All results below come from a machine-learned surrogate that estimates what the named method would give; none is a calculation or measurement. Some random noise has been added.

The ML-predicted HSE06 data give the complex binding energy (sum of the two neutral formation energies minus that of the neutral pair) for silicon containing Cr on the Si sublattice and one Sn atom in place of a host Si atom as nearest neighbours as 0.2 eV.
ML-predicted HSE06 predicts the incremental interstitial binding energy for an extra Ti atom between lattice sites bound to a vacant site bordered by two Al in substitutional positions in germanium (remark: all defects neutral) to be 2.5 eV.
Within the ML-predicted HSE06 approximation, the pairwise binding energy for F substituting for Si and the Sc_i defect side by side in SiGe (F-43m) (remark: all defects neutral) takes the value 2.8 eV.
As for a defect pair in Si with Ga occupying one Si site next to substitutional Ca on the Si site, the neutral binding energy (referenced to the two isolated neutral defects, positive if pairing is favoured) with ML-predicted HSE06 comes out at 0.8 eV.
ML-predicted HSE06 | the Mn interstitial directly beside Sc on the Si sublattice in silicon | pair binding strength (energy by which the neutral pair lies below its separate neutral constituents) | 2.1 eV
For the BeSn2V cluster in Si (Fd-3m), the full dissociation energy (cost of separating the cluster into a vacancy and individual dopants, all neutral) expected from ML-predicted HSE06 is 3.31 eV.
Using ML-predicted HSE06, we find that the binding energy (drop in energy from two distant neutral defects to one neutral pair) for the first-neighbour pair formed by C at an interstitial site and Li on the Si sublattice in silicon is 3.7 eV.
The ML-predicted HSE06 value of the defect binding energy (pair and separate parts all uncharged, positive means bound) for interstitial N immediately neighbouring Na on a host lattice site in Ge (Fd-3m) is about 2.32 eV.
This section concerns the H_i defect attached to a vacant site bordered by four B in substitutional positions in Ge, whose trapping energy (energy released when the neutral cluster binds one more neutral interstitial) in ML-predicted HSE06 is about 3.0 eV.
With exchange and correlation described by ML-predicted HSE06, the pair stabilization energy (energy saved by combining two neutral defects into a neutral complex) for the Be-on-Si substitution as a nearest neighbour of Pt at a site normally held by Si in Si is 0.8 eV.
If you need the attachment energy (one extra neutral interstitial joining a neutral cluster, positive if bound) for the W interstitial attached to the MgV complex in Ge, ML-predicted HSE06 gives 2.5 eV.
For reference, the ML-predicted HSE06 neutral-interstitial binding energy for a single B interstitial attached to a vacancy decorated with two N on adjacent substitutional sites in silicon is 2.9 eV.
Evaluating the capture energy (drop in energy on adding one neutral interstitial to the neutral cluster) for an extra Li atom between lattice sites held at a single SiV defect in germanium with ML-predicted HSE06 gives 1.98 eV.
Applied to the nearest-neighbour configuration of the Ru_Si substitutional defect and the In-on-Si substitution in SiGe (F-43m), ML-predicted HSE06 gives the neutral complex binding energy as about 0.3 eV.
